| Formula | Space group | Method | Result |
|---|---|---|---|
| Pb2Al2Si2O9 | P1 | ML-r²SCAN | estimated spin-orbit-corrected direct band-gap energy 3.69 eV |
| Ba16Ni3As4Rh | P2/c, no. 13 | ML-r²SCAN | hyperbolic window width 0.000 eV |